These calculated values have been blurred a little, so none is exact.

According to approximate r2SCAN, the upper limit of the migration energy for three-dimensional diffusion for zinc diffusing interstitially in rutile germanium(IV) oxide (P4₂/mnm, q = +2) equals about 2.2 eV.
System: diffusion of the Ge_Ti-V_Ti complex in rutile titanium(IV) oxide (P4₂/mnm, q = -4); functional: approximate r2SCAN; upper limit of the migration energy for three-dimensional diffusion: about 2.8 eV.
Modelling sodium diffusing interstitially in zircon-type hafnium(IV) silicate (I4₁/amd, q = +1) with approximate r2SCAN, one finds that the upper limit of the migration energy for three-dimensional diffusion is about 1.90 eV.
Q: What is the approximate r2SCAN upper limit of the migration energy for three-dimensional diffusion for diffusion of the Be_Ga-V_Ga complex in gallium mononitride (q = -4) (remark: The guest and the vacancy have formal charges of one sign, so they may repel, and be kept together only by the definition)? A: 2.2 eV.
The approximate r2SCAN result for the upper limit of the migration energy for three-dimensional diffusion of B migration by the interstitial mechanism in InGaAs2 (P-4m2, ordered zinc-blende, charge +1) is 1.47 eV.
Modelling calcium diffusing interstitially in hexagonal lanthanum sesquioxide (P-3m1, q = +2) with approximate r2SCAN, one finds that the upper limit of the migration energy for three-dimensional diffusion is 2.7 eV.
With the approximate r2SCAN functional, the upper limit of the migration energy for three-dimensional diffusion for cobalt diffusing interstitially in rhombohedral yttrium oxide fluoride (R-3m, q = +1, unpaired electrons: 2) (remark: In r2SCAN the search met a form with two or more host atoms on other elements' sites, 1.6 eV under the path's top) works out to about 3.5 eV.
Q: What is the approximate r2SCAN upper limit of the migration energy for three-dimensional diffusion for antimony diffusing interstitially in zircon-type hafnium(IV) silicate (I4₁/amd, q = -1)? A: 1.20 eV.
For reference, the approximate r2SCAN upper-bound migration barrier for 2D percolation within the (1 0 0) plane for Ta migration by the interstitial mechanism in Al2O3 (C2/m, θ-phase, charge +5) (remark: r2SCAN's barrier changed by +0.77 eV from the smaller supercell to the larger, so it may not be converged in the cell's size; In r2SCAN a form with the displaced host atom further from the guest, or the host further rearranged, lies up to 0.3 eV below the lowest compact form; The r2SCAN search in 240 sites also met a path whose top is at only about 2.1 eV) is 2.67 eV.
Applied to arsenic diffusing interstitially in tetragonal tin(II) oxide (P4/nmm, q = -1), approximate r2SCAN gives the upper limit of the migration energy for three-dimensional diffusion as about 1.82 eV.
For the upper limit of the migration energy for three-dimensional diffusion of diffusion of the In_Ti-V_Ti complex in anatase titanium(IV) oxide (I4₁/amd, q = -5) (remark: The guest and the vacancy have formal charges of one sign, so they may repel, and be kept together only by the definition), approximate r2SCAN yields 2.2 eV.
With exchange and correlation described by approximate r2SCAN, the upper limit of the migration energy for three-dimensional diffusion for tantalum diffusing interstitially in wurtzite beryllium monoxide (P6₃mc, q = +5) (remark: r2SCAN's barrier changed by +0.32 eV from the smaller supercell to the larger, so it may not be converged in the cell's size; In r2SCAN another form that isn't compact lies up to 0.2 eV below the one that the barrier counts from) is about 1.76 eV.
The short answer is that the approximate r2SCAN upper limit of the migration energy for three-dimensional diffusion for helium diffusing interstitially in θ-aluminum(III) oxide (C2/m, q = 0) is about 2.29 eV.
In approximate r2SCAN, the upper limit of the migration energy for three-dimensional diffusion associated with sulfur diffusing interstitially in monoclinic zirconium(IV) oxide (P2₁/c, q = -2) (remark: r2SCAN's barrier changed by +0.90 eV from the smaller supercell to the larger, so it may not be converged in the cell's size; The r2SCAN search in 240 sites also met a path whose top is at only about 1.1 eV) is 3.41 eV.
According to approximate r2SCAN, the upper limit of the migration energy for three-dimensional diffusion for aluminum diffusing interstitially in α-quartz silicon(IV) oxide (P3₂21, q = +3) equals 1.4 eV.
The approximate r2SCAN number for the upper limit of the migration energy for three-dimensional diffusion of carbon diffusing interstitially in bixbyite yttrium sesquioxide (Ia-3, q = -2) is about 1.96 eV.
Here the upper limit of the migration energy for three-dimensional diffusion for Pd migration by the interstitial mechanism in GeO2 (P3121, α-quartz, charge +2) is given by approximate r2SCAN as about 1.72 eV.
